Estimates, from a fitted model

Columns: ML-estimated ΔH_f [eV per atom]; ML-estimated thermal conductivity k [W/m·K]; ML-estimated shear modulus μ [GPa]
Ge0.98Sn0.02S | -0.36 1.69 22
CsPt3 | -0.11 13.9 30
InCl3 [C2/m] | -1.4 1.72 7.6
CuPb2(IO4)2 | -0.8 1.10 20
cobalt monocarbide | 0.11 14.6 120
MgBTa | -0.43 42.8 110
Fe2O5Se | -1.4 4.01 39
SiCu | -0.04 46.2 60
Cu10As4I2O25 | -1.0 2.02 32
Na3SbO3 | -1.7 2.03 22
tantalum tetrabromide | -1.0 1.07 9
Na2H2SeO5 | -1.4 1.51 15
Fe1.8Zn1.2N1.08 | -0.17 5.1 69
HfSiNi4 | -0.60 10.7 90
Nb2Fe3Si | -0.38 8.3 110
LiSrP | -1.1 3.54 37
hafnium tetrabromide | -1.6 0.90 6.7
beryllium selenate | -1.5 10.7 29
Ni2AgIn | -0.08 66 46
RuCeO4 | -2.4 5.2 69
AgP10 | -0.06 2.64 24
BeFe2Se2S | -0.60 3.52 25
Sr0.92Cu0.08ZnO2.979 | -1.9 2.27 45
Tl3Na3Sb2Te9 | -0.39 0.438 8